Q: What does ML-r2SCAN give for monoclinic Mg16TiGe7Si8N32 [Cm]?
A: The mean lattice thermal conductivity with one isotope of each element at 300 K by the Boltzmann equation in r2SCAN is 46 W/(m K).

Task: estimate the ML-r²SCAN+D4 result for monoclinic Ta2O3(SeO3)2 [C2/m] (remark: without LO-TO splitting).
Answer: top optical phonon 1000 cm⁻¹

Task: estimate the ML-r²SCAN+rVV10 result for a neutral sulfur vacancy defect in tetragonal Sr3LaSbS3 [P4/mmm] (μ_S at the S-rich limit).
Answer: defect formation energy 5.10 eV

Q: What does ML-r2SCAN give for Ba5(BO3)3(CAs) [P21/m]?
A: The static permittivity is 11.9.

Task: estimate the ML-r²SCAN+rVV10 with HSE06 band edges result for the tungsten disilicide (110)/monolayer germanium selenide contact (remark: this method failed a lab check).
Answer: electron barrier 0.77 eV

Task: estimate the ML-r2SCAN result for BaCeN2 [P63/mmc].
Answer: shear modulus 45.2 GPa

Task: estimate the ML-r²SCAN+rVV10 with HSE06 band edges result for P3121 AlPO4(0001) on Fd-3m Si(100).
Answer: valence offset (film less substrate) -4.66 eV

Task: estimate the ML-r2SCAN result for Ni3Hf on amorphous ZrO2 (remark: a learned potential made the glass).
Answer: unrelaxed work of separation 2.85 J/m²

Q: What does ML-r²SCANh give for BaBe8Cd7Sn16P32 [P-4]?
A: The estimated band gap is 1.61 eV.

Q: What does ML-r²SCAN+rVV10 give for the gold(110)/monolayer platinum disulfide contact?
A: The unrelaxed work of separation is 0.92 J/m².

Q: What does ML-r²SCAN+rVV10 give for triclinic C14H15YO4S [P1]?
A: The mean electron mass is 5.9 electron masses.

Task: estimate the ML-HSE06 on a learned potential's paths result for zinc vacancy (Vac_Zn) diffusion in tetragonal Zn3BeSe4 [I-42m] (ion charge: 2, path: the easiest).
Answer: migration barrier 1.10 eV